Machine-learning estimates, not calculations

[ML-predicted r²SCAN+rVV10] KLaTe2(0001) with a LiCoO2(0001) overlayer: work of separation W_sep = 0.9 J/m2
[ML-predicted r²SCAN+rVV10] FePt(001) with a Zr9S2(001) overlayer: work of separation W_sep = 4.7 J/m2
[ML-predicted r²SCAN+rVV10] Pnma PdGe(101) on Pnnm PtGe2(110): work of separation W_sep = 1.8 J/m2
[ML-predicted r²SCAN+rVV10] Yb(110) with a HfSi(001) overlayer: work of separation W_sep = 2.1 J/m2
[ML-predicted r²SCAN+rVV10] Sb2Te3(0001) with a BaAgP(11-20) overlayer: work of separation W_sep = 0.7 J/m2
[ML-predicted r²SCAN+rVV10] Zr5Ge3(10-10) with a Nb3Al2C(110) overlayer: work of separation W_sep = 3.7 J/m2
[ML-predicted r²SCAN+rVV10] trigonal SiO2(01-11) with a SrTl(111) overlayer (remark: this method failed a lab check: work of separation): work of separation W_sep = 1.7 J/m2
[ML-predicted r²SCAN+rVV10] Cmce BaSiN2(010) on P21/c Pb2O3(100): work of separation W_sep = 0.9 J/m2
[ML-predicted r²SCAN+rVV10] Pd(001) on PdSi(111) (MnP structure) (remark: this method has passed no lab check, and failed one on pairs that react): work of separation W_sep = 4.1 J/m2
[ML-predicted r²SCAN+rVV10] LaOF(101) with a BeS(111)A overlayer: work of separation W_sep = 1.3 J/m2
[ML-predicted r²SCAN+rVV10] Fm-3m Pb(110) on Fm-3m InTe(111): work of separation W_sep = 0.7 J/m2
[ML-predicted r²SCAN+rVV10] Bi2In4S9(001) with a PtSn2(110) overlayer (remark: this method failed a lab check: work of separation): work of separation W_sep = 0.7 J/m2